Machine-learning estimates, not calculations

| Crystal | Method | Remark | Result |
|---|---|---|---|
| I-4 Zr3Te(110) on Fm-3m PrH2(110) | estimated r²SCAN+rVV10 | - | interface separation energy 2.05 J m-2 |
| P63/mmc Dy(10-11) on R-3m LiRhO2(0001) | estimated r²SCAN+rVV10 | this method failed a lab check: work of separation | interface separation energy 2.57 J m-2 |
| HfO2(001) (baddeleyite structure) with an AgMg(110) overlayer | estimated r²SCAN+rVV10 | this method failed a lab check: a work of adhesion's change between two substrates | work of interfacial separation per unit area 1.19 J m-2 |
| C(111) (Fd-3m) with a GdAlO3(110) (Pnma) overlayer | estimated r²SCAN+rVV10 | - | interface separation energy 1.25 J m-2 |
| BeO(0001)A (P6_3mc) with a SiC2N4(111) (Pn-3m) overlayer | estimated r²SCAN+rVV10 | - | interface separation energy 1.23 J m-2 |
| Fe(111) (Im-3m) with a PtCoO2(0001) (R-3m) overlayer | estimated r²SCAN+rVV10 | - | interface separation energy 5.32 J m-2 |
| OsSb2(010) (Pnnm) with a TiW(110) (Fd-3m) [bcc (110)] overlayer | estimated r²SCAN+rVV10 | this method failed a lab check: work of separation | interface separation energy 3.19 J m-2 |
| ZrSi2(021) (Cmcm) with a WB(001) (I4_1/amd) overlayer | estimated r²SCAN+rVV10 | - | interface separation energy 2.99 J m-2 |
| TiO2(110) (brookite structure) with a Bi(0001) overlayer | estimated r²SCAN+rVV10 | this method failed a lab check: a work of adhesion's change between two substrates | work of interfacial separation per unit area 0.37 J m-2 |
| LaPd3(111) (Pm-3m) with a MgPd(111) (Pm-3m) overlayer | estimated r²SCAN+rVV10 | - | interface separation energy 2.51 J m-2 |
| Hf-terminated SrHfO3(010) (orthorhombic perovskite type) with a Mg(0001) overlayer | estimated r²SCAN+rVV10 | this method failed a lab check: a work of adhesion's change between two substrates | work of interfacial separation per unit area 0.81 J m-2 |
| NaErS2(0001) (R-3m) with a BaTe3(100) (P-42_1m) overlayer | estimated r²SCAN+rVV10 | - | interface separation energy 0.33 J m-2 |
| Pm-3m LuPd(100) on I4/mmm TiGa3(001) | estimated r²SCAN+rVV10 | - | interface separation energy 2.95 J m-2 |
| Pt2Ge3(100) (Pnma) with a MgAu(100) (Pm-3m) overlayer | estimated r²SCAN+rVV10 | - | interface separation energy 2.58 J m-2 |
| I-42d MgGeAs2(100) on I4mm Pb2ZrTiO6(110) [perovskite (100)] | estimated r²SCAN+rVV10 | - | interface separation energy 1.49 J m-2 |
| ZrO2(210) (polar orthorhombic hafnia structure) with a Mg(0001) overlayer | estimated r²SCAN+rVV10 | this method failed a lab check: a work of adhesion's change between two substrates | work of interfacial separation per unit area 1.14 J m-2 |
| SrTl(110) (Pm-3m) with a Pt2Ge(10-11) (P-62m) overlayer | estimated r²SCAN+rVV10 | - | interface separation energy 2.58 J m-2 |
| HfH2(112) (I4/mmm) with a Mo(100) (Im-3m) overlayer | estimated r²SCAN+rVV10 | - | interface separation energy 4.24 J m-2 |
| As2Te3(100) (C2/m) with a PrH2(111) (Fm-3m) overlayer | estimated r²SCAN+rVV10 | this method failed a lab check: work of separation | interface separation energy 1.02 J m-2 |
| CuAlSe2(110) (I-42d) with a SiGe(110) (F-43m) overlayer | estimated r²SCAN+rVV10 | - | interface separation energy 1.74 J m-2 |
| SnWO4(010) (Pnna) with an Au2O3(010) (Fdd2) overlayer | estimated r²SCAN+rVV10 | - | interface separation energy 1.14 J m-2 |
| Fm-3m Ir(110) on Fm-3m LaMg3(110) | estimated r²SCAN+rVV10 | - | interface separation energy 4.36 J m-2 |
| AcCl3(10-10) (P6_3/m) with a ThIr5(11-21) (P6/mmm) overlayer | estimated r²SCAN+rVV10 | this method failed a lab check: work of separation | interface separation energy 0.7 J m-2 |
| ThO2(110) (fluorite type) with an AgMg(110) overlayer | estimated r²SCAN+rVV10 | this method failed a lab check: a work of adhesion's change between two substrates | work of interfacial separation per unit area 0.97 J m-2 |